## PuNi3 (space group R-3m)
ML-r2SCAN results
minimum plasma energy ħω_p: 1.67 eV

## Ca2Bi (space group I4/mmm)
ML-r2SCAN results
minimum plasma energy ħω_p: 0.51 eV

## La3Co3In (space group Cmcm)
ML-r2SCAN results
minimum plasma energy ħω_p: 1.65 eV

## Sm2Fe12P7 (space group P-6)
ML-r2SCAN results
minimum plasma energy ħω_p: 0.72 eV

## Ca2Pt5Sn (space group I4mm)
ML-r2SCAN results
minimum plasma energy ħω_p: 2.81 eV

## Pt2NiPd (space group P21/m)
ML-r2SCAN results
minimum plasma energy ħω_p: 4.66 eV

## Cu13O7 (space group P-6m2)
ML-r²SCAN+U results
minimum plasma energy ħω_p: 0.64 eV

## LaAg2Zn4 (space group Pmmn)
ML-r2SCAN results
minimum plasma energy ħω_p: 3.52 eV

## Ba2Zn5Al3 (space group Ibam)
ML-r2SCAN results
minimum plasma energy ħω_p: 3.68 eV

## Zr2GaB (space group P63/mmc)
ML-r2SCAN results
minimum plasma energy ħω_p: 2.67 eV

## YPt2In3 (space group P6/mmm)
ML-r2SCAN results
minimum plasma energy ħω_p: 5.21 eV

## ScTi5In6 (space group Immm)
ML-r2SCAN results
minimum plasma energy ħω_p: 1.94 eV

## CuScAsO (space group P4/nmm)
ML-r2SCAN results
minimum plasma energy ħω_p: 1.17 eV

## Sr14CaAg (space group P4/mmm)
ML-r2SCAN results
minimum plasma energy ħω_p: 2.11 eV

## Sc2PtTi (space group Pmc21)
ML-r2SCAN results
minimum plasma energy ħω_p: 1.30 eV

## La5MgFe4 (space group P4/mmm)
ML-r2SCAN results
minimum plasma energy ħω_p: 2.01 eV

## CaZnCuGe2 (space group P4/nmm)
ML-r2SCAN results
minimum plasma energy ħω_p: 3.20 eV

## CaLa2Cu4As3 (space group P-4m2)
ML-r2SCAN results
minimum plasma energy ħω_p: 1.70 eV

## CaNi3P (space group P4mm)
ML-r2SCAN results
minimum plasma energy ħω_p: 3.53 eV

## BaZnF5 (space group Immm)
ML-r2SCAN results
minimum plasma energy ħω_p: 0.56 eV

## HfAg4Pt (space group C2/m)
ML-r2SCAN results
minimum plasma energy ħω_p: 3.63 eV

## Sr4Ca5La (space group P4/mmm)
ML-r2SCAN results
minimum plasma energy ħω_p: 1.47 eV

## Ac2MnGe3 (space group Pmm2)
ML-r2SCAN results
minimum plasma energy ħω_p: 2.30 eV

## Sr2Pd3Ga (space group P2/m)
ML-r2SCAN results
minimum plasma energy ħω_p: 2.91 eV